Values estimated by a neural network (not calculations).

* rubidium copper fluoride Rb2CuF4 in Cmce: ML-r2SCAN shifted to the HSE06 gap direct-transition absorption coefficient α(589 nm) 0.0 per μm
* Sc8CP3Te4 in R-3m: ML-DFT (r2SCAN) imaginary part of the dielectric constant due to interband transitions at 1 eV 3.37